Ag2La5S3 (space group C2/m)
functional: ML-GGA-PBEsol
room-temperature resistivity: 101 μΩ-cm

a-Nb0.7Zr0.3O2.01N0.22/Si stack
functional: ML-r2SCAN with hybrid band edges
remark: a learned potential made the glass; this method failed a lab check
conduction-edge offset (barrier for electrons): 0.1 eV

YB2 (11-20)/AlSb (111)B junction
functional: ML-r2SCAN+rVV10
remark: this method failed a lab check
work of separation per unit area: 2.1 J m⁻²

AlGaNdO6Tb (space group P-1)
functional: ML-r²SCAN
electron effective mass: 0.7 m0

film of crystalline Mo3TaN4 on a-SiO2
functional: ML-r²SCAN
remark: a learned potential made the glass; this method failed a lab check
effective gate work function φ_m,eff: 3.7 eV

AcO4RbSi (space group P2_1/m)
functional: ML-GW (G0W0@r2SCAN)
predicted band gap E_g: 7.0 eV

Zr3Cd3O (space group Fd-3m), (111) surface
functional: ML-r2SCAN+rVV10
surface energy: 1.4 J m⁻²

Y2Sc4O9 (space group P1)
functional: ML-r2SCANh
ε(0): 17